Neural-network predictions for real and hypothetical materials:

[ML-r2SCAN+rVV10] a-Hf₀.₈₂Zr₀.₁₈O₀.₈N₀.₈ (remark: a learned potential made the glass): mass per unit volume = 9.32 g/cm³
[ML-r2SCAN+rVV10] amorphous P67Y33 oxynitride with 47% N (remark: a learned potential made the glass): mass per unit volume = 3.73 g/cm³
[ML-r2SCAN+rVV10] amorphous 64.2In₂O₃·19.3P₂O₅·16.5GeO₂ (remark: a learned potential made the glass): mass per unit volume = 5.74 g/cm³
[ML-r2SCAN+rVV10] a-Si₀.₄₃La₀.₃₁Al₀.₂₆O₀.₅₄₃N₀.₇₈₁ (remark: a learned potential made the glass): mass per unit volume = 4.37 g/cm³
[ML-r2SCAN] Ta₄₃Ti₂₂Sn₁₈Ba₁₇ metallic glass (remark: a learned potential made the glass): mass per unit volume = 8.70 g/cm³
[ML-r2SCAN+rVV10] a-Ge₁₄Te₃₀Se₈S₄₈ (remark: a learned potential made the glass): mass per unit volume = 3.85 g/cm³
[ML-r2SCAN+rVV10] amorphous Ge6Se69S25 (remark: a learned potential made the glass): mass per unit volume = 3.66 g/cm³
[ML-r2SCAN+rVV10] amorphous Ba65Al35 oxide (remark: a learned potential made the glass): mass per unit volume = 4.90 g/cm³
[ML-r2SCAN+rVV10] a-In₈Te₅₀Se₄₂ (remark: a learned potential made the glass): mass per unit volume = 5.35 g/cm³
[ML-r2SCAN+rVV10] amorphous La54Si28Mg18 oxide (remark: a learned potential made the glass): mass per unit volume = 5.03 g/cm³
[ML-r2SCAN+rVV10] amorphous In18Te65Se17 (remark: a learned potential made the glass): mass per unit volume = 5.67 g/cm³
[ML-r2SCAN+rVV10] a-Ge₃₀As₃₃Se₃₇ (remark: a learned potential made the glass): mass per unit volume = 4.65 g/cm³
[ML-r2SCAN+rVV10] amorphous 34.2Ga₂O₃·59.1ZnO·6.7SnO₂ (remark: a learned potential made the glass): mass per unit volume = 5.42 g/cm³
[ML-r2SCAN+rVV10] a-Ge₁₅As₃Te₈₂ (remark: a learned potential made the glass): mass per unit volume = 5.49 g/cm³
[ML-r2SCAN+rVV10] amorphous 55Sc₂O₃·45P₂O₅ (remark: a learned potential made the glass): mass per unit volume = 3.19 g/cm³
[ML-r2SCAN+rVV10] amorphous Ge39W33Zn28 oxide (remark: a learned potential made the glass): mass per unit volume = 5.10 g/cm³
[ML-r2SCAN+rVV10] a-Ge₃₄As₃₉Te₈Se₁₉ (remark: a learned potential made the glass): mass per unit volume = 4.93 g/cm³
[ML-r2SCAN+rVV10] amorphous 59.1SrO·25.8Y₂O₃·15.1HfO₂ (remark: a learned potential made the glass): mass per unit volume = 5.26 g/cm³
[ML-r2SCAN+rVV10] amorphous 88.7Ta₂O₅·11.3ZrO₂ (remark: a learned potential made the glass): mass per unit volume = 7.42 g/cm³
[ML-r2SCAN+rVV10] amorphous 86HfO₂·14PbO (remark: a learned potential made the glass): mass per unit volume = 9.30 g/cm³
[ML-r2SCAN+rVV10] amorphous Si71Zr29 oxide (remark: a learned potential made the glass): mass per unit volume = 3.01 g/cm³
[ML-r2SCAN+rVV10] a-Sb₃₄Te₆₁S₅ (remark: a learned potential made the glass): mass per unit volume = 5.76 g/cm³
[ML-r2SCAN+rVV10] a-Al₀.₆₂Si₀.₂₈Ti₀.₁O₀.₈₂₇N₀.₅₇₅ (remark: a learned potential made the glass): mass per unit volume = 3.14 g/cm³
[ML-r2SCAN+rVV10] amorphous 32.8Li₂O·54SiO₂·13.1B₂O₃ (remark: a learned potential made the glass): mass per unit volume = 2.30 g/cm³
[ML-r2SCAN+rVV10] amorphous Te56Sb44 oxide (remark: a learned potential made the glass): mass per unit volume = 5.65 g/cm³
[ML-r2SCAN+rVV10] amorphous Hf49La37Si14 oxynitride with 47% N (remark: a learned potential made the glass): mass per unit volume = 7.58 g/cm³
[ML-r2SCAN+rVV10] a-Ag₂₈W₃Si₂₁S₄₈ (remark: a learned potential made the glass): mass per unit volume = 4.49 g/cm³
[ML-r2SCAN+rVV10] amorphous 43.8Al₂O₃·21.5Ta₂O₅·34.7ZrO₂ (remark: a learned potential made the glass): mass per unit volume = 5.36 g/cm³
[ML-r2SCAN] amorphous Ni76Na16Hf8 (remark: a learned potential made the glass): mass per unit volume = 7.91 g/cm³
[ML-r2SCAN+rVV10] amorphous In24Si17Te46S13 (remark: a learned potential made the glass): mass per unit volume = 4.77 g/cm³
[ML-r2SCAN+rVV10] a-Al₀.₅₈B₀.₄₂O₁.₀₃₆N₀.₃₀₉ (remark: a learned potential made the glass): mass per unit volume = 2.71 g/cm³
[ML-r2SCAN] Co₆₆Sc₁₄Si₂₀ metallic glass (remark: a learned potential made the glass): mass per unit volume = 6.75 g/cm³